Machine-learning estimates, not calculations

We ran surrogate HSE06 on S at a C site next to interstitial Cl in 4H-SiC (remark: shallow levels aren't counted) and found that its energy of the +3/+1 transition above the valence band top is 1.26 eV.
When the Lu_Sn-F_i complex in tetragonal SnO is calculated with ML-HSE06, the stabilization energy of the pair in Lu_Sn(-1) + F_i(-1) → Lu_Sn–F_i(-2) is 0.17 eV.
When the first-neighbour pair formed by F at an interstitial site and Ru at a site normally held by Ge in germanium is calculated with ML-predicted HSE06, the fixed-charge binding energy (q = 0) is 0.62 eV.
When the nearest-neighbour pair of Sn at a site normally held by Ga and an extra Mn atom between lattice sites in zinc-blende GaSb is calculated with ML-predicted HSE06 (remark: shallow levels aren't counted), the E(+1/0) − E_VBM is 0.66 eV.
We ran ML-predicted HSE06 on a vacancy on the S sublattice in the first coordination shell of a single K interstitial in bulk 2H-MoS2 and found that its binding energy of the complex formed via v_S(-2) + K_i(+1) → v_S–K_i(-1) is 1.25 eV.
When substitutional indium on the silicon sublattice next to an extra, interstitial lithium atom in ZrSiO4 (I41/amd) is calculated with ML-estimated HSE06, the energy lowering upon pairing, In_Si(0) + Li_i(+1) → In_Si–Li_i(+1) is 0.31 eV.
We ran ML-HSE06 on an O vacancy beside Mg at an Y site in bixbyite Y2O3 (remark: shallow levels aren't counted) and found that its +1/0 level relative to the VBM is 3.7 eV.
We ran surrogate HSE06 on the nearest-neighbour configuration of a single Ge atom replacing Zn and the Al-on-Zn substitution in wurtzite ZnO (remark: shallow levels aren't counted) and found that its transition level above valence band (+3/+2) is 1.93 eV.
We ran ML-estimated HSE06 on the Al_Hf-Se_O pair in hafnon (HfSiO4) and found that its binding energy (positive if they attract) (Al_Hf(0) + Se_O(+3) → Al_Hf–Se_O(+3)) is 3.2 eV.
We ran ML-estimated HSE06 on one Sn atom in place of a host Al atom paired with substitutional S on the N site at nearest-neighbour distance in 2H-AlN and found that its binding energy (positive if they attract) (S_N(+1) + Sn_Al(+1) → S_N–Sn_Al(+2)) is -0.8 eV.
We ran ML-estimated HSE06 on a nearest-neighbor pair of zinc substituting for silicon and germanium replacing a silicon atom in β-Si3N4 (remark: shallow levels aren't counted) and found that its transition level above valence band (-2/-4) is 5.45 eV.
We ran estimated HSE06 on a vacancy left by a missing O atom immediately neighbouring Li on the In sublattice in bixbyite In2O3 and found that its pair binding energy at total charge 0 is 2.26 eV.